{"compound": "Cr3FeB2", "space_group": "No. 42", "system": "Va_B migration, path: the easiest", "method": "ML-r2SCAN on a learned potential's paths", "migration barrier [eV]": 2.06}
{"compound": "Rh3Te4", "space_group": "No. 166", "system": "Va_Te migration, path: the easiest", "method": "ML-r2SCAN+rVV10 on a learned potential's paths", "migration barrier [eV]": 1.58}
{"compound": "Cr2(OH)3Cl3", "space_group": "No. 6", "system": "Va_H migration, ion charge: 2, path: the easiest", "method": "ML-r2SCAN on a learned potential's paths", "migration barrier [eV]": 0.71}
{"compound": "Pt2InBTe4", "space_group": "No. 121", "system": "migration of the Pt interstitial, ion charge: 1, path: the easiest", "method": "ML-r2SCAN+rVV10 on a learned potential's paths", "migration barrier [eV]": 0.80}
{"compound": "Cr2MnGaC", "space_group": "P4/mmm", "system": "Cr migration by the vacancy mechanism, path: the easiest", "method": "ML-r2SCAN on a learned potential's paths", "migration barrier [eV]": 1.87}
{"compound": "CaAg2B2SeN2", "space_group": "P-3m1", "system": "Se migration by the vacancy mechanism, path: the easiest", "method": "ML-r2SCAN on a learned potential's paths", "migration barrier [eV]": 1.29}
{"compound": "P2CoGe", "space_group": "F-43m", "system": "P migration by the vacancy mechanism, path: the easiest", "method": "ML-r2SCAN on a learned potential's paths", "migration barrier [eV]": 0.87}
{"compound": "Al4CoCuO5", "space_group": "No. 111", "system": "migration of the O interstitial, path: the easiest", "method": "ML-r2SCAN+U on a learned potential's paths", "migration barrier [eV]": 1.15}
{"compound": "copper(II) pyrophosphate", "space_group": "No. 11", "system": "Va_Cu migration, ion charge: 1, path: the easiest", "method": "ML-r2SCAN+rVV10 on a learned potential's paths", "migration barrier [eV]": 1.21}
{"compound": "TiNiSn9Bi7N18", "space_group": "P-6m2", "system": "N migration by the vacancy mechanism, path: the easiest", "method": "ML-r2SCAN+rVV10 on a learned potential's paths", "migration barrier [eV]": 1.34}
{"compound": "Ac3Sc3Ge2Se2S2", "space_group": "No. 38", "system": "migration of the S interstitial, path: the easiest", "method": "ML-r2SCAN on a learned potential's paths", "migration barrier [eV]": 1.12}
{"compound": "BaSn3", "space_group": "No. 194", "system": "migration of the Sn interstitial, path: the easiest", "method": "ML-r2SCAN on a learned potential's paths", "migration barrier [eV]": 0.14}